Task: estimate the ML-r2SCAN+rVV10 result for P212121 BaGeO3(001) on I4/mmm Ca4P2O(101) (remark: this method failed a lab check).
Answer: work of separation per unit area 0.9 J/m²

Q: What does ML-r2SCAN+rVV10 give for NbB(010) (Cmcm) on CdO(100) (Fm-3m) (remark: this method failed a lab check)?
A: The work of separation per unit area is 3.1 J/m².